LiMgF$_{3}$ datasheet
ML-estimated second-order elastic constant C11 (typ.): 147 GPa